A fitted model's guesses for materials that may not exist (not calculations):

At the ML-HSE06 + SOC level, the junction between In0.0625Al0.9375N and ZnO, (0001) orientation, at the in-plane lattice constant of GaN (remark: this method failed a lab check) shows a conduction band offset Ec(ZnO) − Ec(In0.0625Al0.9375N) of -1.36 eV.
At the ML-HSE06 + SOC level, the junction between In0.9375Ga0.0625As0.9375P0.0625 and In0.375Ga0.625P, (001) orientation, at the in-plane lattice constant of In0.5625Ga0.4375As (remark: this method failed a lab check) shows a conduction band offset Ec(In0.375Ga0.625P) − Ec(In0.9375Ga0.0625As0.9375P0.0625) of 0.63 eV.
At the ML-HSE06 + SOC level, the junction between In0.0625Ga0.9375Sb and Cd0.0625Mg0.9375S0.5Te0.5, (001) orientation, at the in-plane lattice constant of InAs (remark: this method failed a lab check) shows a conduction band offset Ec(Cd0.0625Mg0.9375S0.5Te0.5) − Ec(In0.0625Ga0.9375Sb) of 0.56 eV.
According to ML-HSE06 + SOC, the junction between Si0.4375Ge0.5625 and Si0.40625Ge0.59375, (001) orientation, at the in-plane lattice constant of GaAs (remark: this method failed a lab check) has a conduction band offset Ec(Si0.40625Ge0.59375) − Ec(Si0.4375Ge0.5625) of 0.04 eV.
At the ML-HSE06 + SOC level, the junction between In0.375Al0.625Sb and InAs, (001) orientation, at the in-plane lattice constant of In0.3125Ga0.6875Sb (remark: this method failed a lab check) shows a conduction band offset Ec(InAs) − Ec(In0.375Al0.625Sb) of -1.47 eV.
According to ML-HSE06 + SOC, the junction between In0.375Ga0.625As and InAs0.25P0.75, (001) orientation, at the in-plane lattice constant of InAs (remark: this method failed a lab check) has a conduction band offset Ec(InAs0.25P0.75) − Ec(In0.375Ga0.625As) of 0.28 eV.
According to ML-HSE06 + SOC, the junction between Si0.03125Ge0.96875 and In0.625Ga0.375As0.8125P0.1875, (001) orientation, at the in-plane lattice constant of InP (remark: this method failed a lab check) has a conduction band offset Ec(In0.625Ga0.375As0.8125P0.1875) − Ec(Si0.03125Ge0.96875) of -0.11 eV.
At the ML-HSE06 + SOC level, AlAs0.875P0.125/In0.25Al0.75As0.75P0.25 on In0.25Ga0.75As(001) (remark: this method failed a lab check) shows a conduction band offset Ec(In0.25Al0.75As0.75P0.25) − Ec(AlAs0.875P0.125) of 0.16 eV.
At the ML-HSE06 + SOC level, the junction between Zn0.375Cd0.625Se and In0.125Ga0.875As, (001) orientation, at the in-plane lattice constant of Zn0.625Cd0.375Se (remark: this method failed a lab check) shows a conduction band offset Ec(In0.125Ga0.875As) − Ec(Zn0.375Cd0.625Se) of 0.06 eV.
At the ML-HSE06 + SOC level, GaAs0.1875Sb0.8125/GaSb on AlAs(001) (remark: this method failed a lab check) shows a conduction band offset Ec(GaSb) − Ec(GaAs0.1875Sb0.8125) of 0.00 eV.
At the ML-HSE06 + SOC level, the junction between Hg0.375Mg0.625Te and Cd0.3125Mg0.6875S0.1875Te0.8125, (110) orientation, at the in-plane lattice constant of InSb (remark: this method failed a lab check) shows a conduction band offset Ec(Cd0.3125Mg0.6875S0.1875Te0.8125) − Ec(Hg0.375Mg0.625Te) of 0.27 eV.
At the ML-HSE06 + SOC level, the junction between GaAs0.125P0.875 and AlP0.6875Sb0.3125, (001) orientation, at the in-plane lattice constant of Al0.5Ga0.5As (remark: this method failed a lab check) shows a conduction band offset Ec(AlP0.6875Sb0.3125) − Ec(GaAs0.125P0.875) of -0.12 eV.